We used a machine-learned model to estimate what the named method would give for every value below; these are not calculations or measurements. Some random noise has been added.

The neutral-pair binding energy obtained with ML-HSE06 for Ni occupying one Si site in the first coordination shell of the Ga_Si substitutional defect in Si2N2O (Cmc21) is about 1.2 eV.
The value we adopt for the ML-HSE06 defect binding energy (pair and separate parts all uncharged, positive means bound) of a single Pd interstitial and Ga on the Sc sublattice on neighbouring sites in Sc2O3 is about 1.7 eV.
Checked the ML-HSE06 complex binding energy (sum of the two neutral formation energies minus that of the neutral pair) for a pair of adjacent defects in InGaAs2 comprising Nb occupying one Ga site and an interstitial F atom and got 2.26 eV.
With ML-HSE06, the binding energy (neutral pair relative to its separate neutral parts, positive if bound) for substitutional C on the Se site and the Ca_W substitutional defect on neighbouring sites in monolayer WSe2 is 1.1 eV.
We consider a defect pair in La2O3 with the Nb interstitial next to an extra Zn atom between lattice sites (remark: all defects neutral), for which the ML-HSE06 pair binding energy is about 1.0 eV.
In the case of Ca at a site normally held by Ti next to vanadium at an interstitial site in tetragonal SrTiO3, the defect binding energy (pair and separate parts all uncharged, positive means bound) from ML-HSE06 is 4.2 eV.
